orthorhombic intermetallic LaYCu2 [Amm2]; ML-PBEsol; shear modulus 15.2 GPa
rhombohedral beryllium titanium oxide Be2TiO4 [R-3], Be-on-Ti antisite defect (Be_Ti), in the growth regime where the defect forms most readily; ML-r2SCAN with HSE06 band edges (remark: further charges may be stable); formation energy with Fermi level in mid gap 1.66 eV
orthorhombic palladium silicide Pd8Si [Pbcm], Si–Pd antisite pair, charge: 0; ML-r²SCAN; energy to exchange two nearby atoms 1.59 eV
La11Cu2B4Ir4Ru2 [R-3m]; ML-r²SCAN; bulk modulus 72 GPa